Estimated by a model fitted to DFT

Formula & System & Functional & Pair binding energy (E$_{F}$ = E$_{v}$ + E$_{g}$/2, energy released on pairing) [eV] \\
\hline
diamond cubic silicon & S$_\text{Si}$-K$_\text{i}$ complex & estimated HSE06 & 0.38 \\